A fitted model's guesses for materials that may not exist:

Compound & Symmetry & Theory & Enthalpy of formation [eV atom⁻¹] \\
\hline
Ca2RuO4 & P21/c & ML-r2SCAN+U & -2.39 \\